ML-RPBE gives the (110) face of cubic ScNi2Sn in No. 225 an adsorption energy of H by RPBE of -0.71 eV. ML-RPBE predicts that the (111) face of cubic Nb3Cr3N in No. 227 has an adsorption energy of H by RPBE of -1.05 eV. ML-RPBE gives the (102) surface of Ti5Ta5P6 in Amm2 an adsorption energy of H by RPBE of -1.09 eV. an ML model of the study of adsorption in HSE06 (starting from r²SCAN's structures) gives the (001) face of tetragonal strontium disilicide in No. 141 an adsorption energy of H by HSE06 of -0.28 eV.